Machine-learning estimates, not calculations

HfZrO4 in Pc, Co_i interstitial beside substitutional Ca on the Zr sublattice, an ordered alloy by ML-HSE06 (remark: shallow levels aren't counted) => -1/-2 charge-state transition energy above the VBM 4.52 eV
Si3N4, mobile interstitial Bi in the +1 charge state, β-phase by estimated r2SCAN => rate-limiting migration barrier 0.2 eV
monoclinic HfO2, 1NN complex of an extra N atom between lattice sites with the Lu_Hf substitutional defect by ML-estimated HSE06 => binding energy evaluated at the conduction band's bottom -0.39 eV
monoclinic ZrO2, Ga on the Zr site paired with an In_Zr substitution by ML-estimated HSE06 => binding energy for E_F pinned at the conduction band's bottom -0.02 eV